# Predictions of a model fitted to DFT for possibly hypothetical materials (not first-principles results)

ML-r2SCAN meta-GGA run on ordered In0.5Al0.5Sb [P-4m2], (001) facet finished: surface energy = 0.7 J/m^2
ML-r2SCAN with HSE06's shift run on amorphous Ta82Cu18 oxide (remark: a learned potential made the glass; this method failed a lab check) finished: predicted Tauc band gap = 4.4 eV
ML-r2SCAN meta-GGA run on IrNd2 [Pnma], (201) facet finished: work function Φ = 2.8 eV
ML-r2SCAN meta-GGA run on AuNi3N [Pm-3m] finished: unscreened plasma frequency = 3.6 eV
ML-r2SCAN+rVV10 run on Al2Zn3As4 [C2/c] (remark: without LO-TO splitting) finished: highest phonon wavenumber at q = 0 (without LO–TO splitting) = 369 cm-1
ML-r2SCAN meta-GGA run on ZnPb3O [Pm-3m], (211) facet finished: work function Φ = 3.8 eV
ML-r2SCAN meta-GGA run on Fe6GaB2 [P-1] finished: unscreened plasma frequency = 3.4 eV
ML-r2SCAN+rVV10 run on amorphous Ge39Sn9Te52 (remark: a learned potential made the glass) finished: mass density ρ_m = 5.6 g/cc
ML-r2SCAN meta-GGA run on glassy Fe0.68Sn0.29Si0.03 (remark: a learned potential made the glass) finished: mass density ρ_m = 7.7 g/cc
ML-r2SCAN meta-GGA run on CaThP2 [R-3m] finished: ion-clamped dielectric constant (r²SCAN) = 11
ML-HSE06 hybrid DFT run on Sr2ZnBiP [P21/m], Mg on Bi's site (remark: further charges may be stable) finished: transition level ε(0/-1) measured from the VBM = 0.3 eV
ML-r2SCAN meta-GGA run on PdHgSO6 [P-31c] finished: predicted bandgap = 1.3 eV
ML-r2SCAN meta-GGA run on GaAs2O6 [P63], (11-20) surface, from the bulk band edges finished: ionization energy = 8.6 eV
ML-r2SCAN+rVV10 run on TiTe2–ML PdS2 interface finished: rigid work of separation = 0.3 J/m^2
ML-r2SCAN meta-GGA run on MgEr6Ge2S14 [P3] finished: static ε_r = 17
ML-r2SCAN meta-GGA run on SrVO6P [P-1], at 300 K finished: phonon thermal conductivity of the isotopically pure crystal = 2.6 W m⁻¹ K⁻¹